Surrogate-model predictions

* hexagonal Mg(10-10) deposited on cubic HfB12(111): surrogate r2SCAN+rVV10 work of separation 3.8 J/m2
* cubic NbIr3(100) deposited on hexagonal YB2(11-20): surrogate r2SCAN+rVV10 work of separation 4.4 J/m2
* hexagonal NiSb(10-10) deposited on cubic SrTiO3(100): surrogate r2SCAN+rVV10 (remark: this method failed a lab check: work of separation) work of separation 0.6 J/m2
* tetragonal W2B(001) deposited on tetragonal ZnAl2Se4(001): surrogate r2SCAN+rVV10 (remark: this method failed a lab check: work of separation) work of separation 2.3 J/m2
* tetragonal NbP(103) deposited on cubic PmPo(100): surrogate r2SCAN+rVV10 work of separation 1.5 J/m2
* monoclinic Ni5Ge3(100) deposited on cubic HfC(100): surrogate r2SCAN+rVV10 work of separation 3.2 J/m2
* tetragonal Ta2Ni(101) deposited on cubic NdCd(100): surrogate r2SCAN+rVV10 work of separation 3.6 J/m2
* P4/nmm AgLaOS(102) on F-43m AlAs(100): surrogate r2SCAN+rVV10 work of separation 1.6 J/m2
* rhombohedral TlBiTe2(0001) deposited on orthorhombic YCuS2(001): surrogate r2SCAN+rVV10 work of separation 0.4 J/m2
* rhombohedral Fe2O3(01-12) deposited on tetragonal AgGaTe2(110): surrogate r2SCAN+rVV10 work of separation 0.4 J/m2
* trigonal CaSb2O6(10-12) deposited on orthorhombic K2S3(010): surrogate r2SCAN+rVV10 work of separation 0.9 J/m2
* I41/amd CaCrO4(101) on P-4m2 AlGaAs2(100) [zincblende (110)]: surrogate r2SCAN+rVV10 work of separation 0.9 J/m2